amorphous silicon-boron-hydrogen (29 at.% Si, 54 at.% B and 17 at.% H, 2.052 g/cc); ML-r2SCAN+rVV10 (remark: a learned potential made the glass); elastic modulus (E) 128 GPa
cadmium zirconate (Pnma); ML-HSE06 hybrid DFT; high-frequency relative permittivity 4.60
OsMgO₃ (P3m1); ML-r2SCAN meta-GGA; enthalpy of formation -1.73 eV/atom
amorphous Ta47Y24Ge17Ba12 oxide; ML-r2SCAN+rVV10 (remark: a learned potential made the glass); formation energy per atom -3.08 eV/atom
CuHg2NbS4 (I-4); ML-r2SCAN meta-GGA; mh 1.32 m₀
Cu₃ZnY₄ (P4/mmm); ML-r2SCAN meta-GGA; free-carrier plasma frequency 4.43 eV
CuAg₆Sr₂ (Fm3̄m), (111) surface plane; an ML model of the study of adsorption in HSE06+D4 (starting from r2SCAN's structures); ΔE_N* (HSE06+D4) 1.23 eV
Os2Ir3Rh2 (R-3m), (10-14) surface; ML-r2SCAN meta-GGA; vacuum work function 5.19 eV